# Surrogate-model predictions for possibly hypothetical materials (not calculations)

| formula | space group | theory | smallest principal Drude plasma energy ħω_p [eV] |
|---|---|---|---|
| CoAg8PtSe6 | Imma | ML-r2SCAN | 1.14 |